Estimates, from a fitted model

A: Ti0.37As0.63B2 [No. 191] has an ML-estimated lattice parameter c of 8.40 Å. A: Ba2PdZrSe6 [No. 225] has an ML-estimated static relative permittivity of 25.9.